Neural-network predictions for known or invented materials (not calculations).

At the ML-r2SCAN+rVV10 level, Ba2Cu2ThS5 (No. 12) shows a κL (avg., isotopically pure, 300 K, r2SCAN-BTE) of 2.31 W/mK.

At the ML-r2SCAN meta-GGA level, La2ZnO4 (C2/m) (at 300 K) shows a lattice contribution to thermal conductivity in the isotopically pure limit of 2.79 W/mK.

According to ML-r2SCAN meta-GGA, Ba3BiRu2O9 (No. 36) has a bulk modulus B of 101 GPa.

According to ML-HSE06 hybrid DFT, Na2AgBiO4 (No. 129) has a predicted energy gap of 0.27 eV.

According to ML-r2SCAN meta-GGA, Zr3Pd4Sb4 (Pm) has a ħω_p of 1.06 eV.

According to an ML model of a learned potential, non-crystalline Ge22Mg18O55.8N4.2 has a ρ of 3.51 g/cm^3.

At the ML-r2SCAN with hybrid band edges level, the a-HfSrO3/GaN interface (remark: a learned potential made the glass; this method failed a lab check) shows a barrier height for electrons going from GaN to HfSrO3 of 1.82 eV.

According to ML-r2SCAN meta-GGA, the (10-11) surface of Fe5Si3 (P63/mcm) has an electron work function of 4.47 eV.